Estimated by a model fitted to DFT

{"compound": "zinc-blende SiGe", "space_group": "F-43m", "system": "B on Ge's site next to interstitial Ni, an ordered alloy", "method": "surrogate hybrid DFT (HSE06)", "complex binding energy (isolated defects minus complex) for B_Ge′ + Ni_i^• -> (B_Ge-Ni_i)^× [eV]": 0.49}
{"compound": "theta-aluminum oxide", "system": "defect pair of Te incorporated on the O sublattice and Cu in an interstitial position", "method": "surrogate hybrid DFT (HSE06)", "remark": "shallow levels aren't counted", "trap level E_t − E_v (3+/2+) [eV]": 0.84}
{"compound": "4H-silicon carbide", "space_group": "P6_3mc", "system": "defect pair of Se incorporated on the Si sublattice and a Si monovacancy", "method": "ML-hybrid DFT (HSE06)", "complex binding energy (isolated defects minus complex) for Se_Si^•• + V_Si′ -> (Se_Si-V_Si)^• [eV]": 1.67}
{"compound": "aluminum nitride (AlN)", "system": "defect pair of B incorporated on the Al sublattice and Fe incorporated on the Al sublattice", "method": "ML-estimated hybrid DFT (HSE06)", "complex binding energy (isolated defects minus complex) for neutral defects [eV]": 0.15}
{"compound": "β-gallium(III) oxide", "system": "defect pair of C incorporated on the Ga sublattice and Sn incorporated on the Ga sublattice", "method": "ML-predicted hybrid DFT (HSE06)", "remark": "shallow levels aren't counted", "trap level E_t − E_v (3+/2+) [eV]": 0.03}
{"compound": "monoclinic HfO2", "space_group": "P21/c", "system": "Re on Hf's site next to W on Hf's site", "method": "ML-estimated hybrid DFT (HSE06)", "complex binding energy (isolated defects minus complex) for Re_Hf′ + W_Hf′ -> (Re_Hf-W_Hf)′′ [eV]": 0.29}
{"compound": "hexagonal boron nitride", "system": "defect pair of Ca incorporated on the B sublattice and Re incorporated on the B sublattice", "method": "ML-hybrid DFT (HSE06)", "remark": "shallow levels aren't counted", "trap level E_t − E_v (0/-) [eV]": 4.04}
{"compound": "tetragonal stannous oxide", "system": "defect pair of Ta incorporated on the Sn sublattice and Li in an interstitial position", "method": "surrogate hybrid DFT (HSE06)", "complex binding energy (isolated defects minus complex) for Ta_Sn^• + Li_i^• -> (Ta_Sn-Li_i)^•• [eV]": -0.18}